Q: What does ML-r2SCAN+rVV10 give for a scandium trialuminide (111)/corundum-type indium oxide (0001) stack (remark: this method failed a lab check)?
A: The work of separation is 1.70 J m-2.

Q: What does ML-r2SCAN+rVV10 give for a copper (111)/B-terminated titanium diboride (0001) stack (remark: this method failed a lab check)?
A: The work of separation is 4.05 J m-2.

Task: estimate the ML-r2SCAN+rVV10 result for a scandium (0001)/tin dioxide (101) stack (remark: this method failed a lab check).
Answer: work of separation 5.35 J m-2

Task: estimate the ML-r2SCAN+rVV10 result for a gallium (010)/magnesium oxide (001) stack (remark: this method failed a lab check).
Answer: work of separation 0.39 J m-2